Surrogate-model predictions

estimated HSE06 run on 2H-WSe2, Si on W's site next to Si on W's site (remark: shallow levels aren't counted) finished: 0/-1 level relative to the VBM = 0.3 eV
ML-HSE06 run on 3C-SiC (F-43m), C vacancy beside Ca in place of one Si atom finished: binding energy for E_F pinned at the conduction band's bottom = 3.2 eV
estimated HSE06 run on α-GaN, nearest-neighbor pair of sodium substituting for gallium and barium substituting for gallium finished: binding energy (positive if they attract) (Fermi level at the conduction band's bottom) = -0.56 eV
ML-predicted HSE06 run on monoclinic HfO2, C on O's site next to W on Hf's site finished: binding energy (positive if they attract) (Fermi level at the host's own trapped hole's level) = -2.31 eV
ML-HSE06 run on β-Ga2O3, first-neighbour pair formed by substitutional Sr on the Ga site and a single Be atom replacing Ga (remark: shallow levels aren't counted) finished: +1/0 charge-state transition energy above the VBM = 0.68 eV
ML-estimated HSE06 run on zinc-blende ZnS, vacancy-assisted Sr on Zn sites (with V_Zn) in the -2 charge state finished: hopping barrier for long-range diffusion = 1.87 eV
estimated HSE06 run on germanium, Bi on Ge's site next to interstitial Cr (remark: shallow levels aren't counted) finished: +2/+1 level relative to the VBM = 0.37 eV
ML-HSE06 run on rhombohedral perovskite LaAlO3, Cu_i defect adjacent to Mg on the La sublattice finished: binding energy associated with Mg_La(-1) + Cu_i(-1) → Mg_La–Cu_i(-2) = 0.68 eV
estimated HSE06 run on monoclinic ZrO2, Fe_int [+4] finished: migration barrier = 2.73 eV
ML-predicted HSE06 run on hexagonal La2O3, Cu at an interstitial site with Sc occupying one La site as its nearest neighbour finished: binding energy (positive if they attract) (between neutral defects) = 0.54 eV
surrogate HSE06 run on zinc-blende AlAs (F-43m), Br on As's site next to Si on Al's site finished: binding energy of the complex formed via Br_As(0) + Si_Al(+1) + e⁻ → Br_As–Si_Al(0) = 0.56 eV
estimated HSE06 run on α-quartz GeO2 (P3121), nearest-neighbor pair of a fluorine atom occupying an oxygen site and boron substituting for germanium finished: binding energy for B_Ge(0) + F_O(+1) → B_Ge–F_O(+1) = 1.05 eV